formula & method & remark & WF_eff [eV] \\
\hline
largely disordered SrZr on amorphous Al2O3 with 4.5 O/nm² between them & ML-r2SCAN meta-GGA & a learned potential made the glass; this method failed a lab check & 3.09 \\
a-SiO2 with a Zr3Nb metal gate & ML-r2SCAN meta-GGA & a learned potential made the glass; this method failed a lab check & 3.68 \\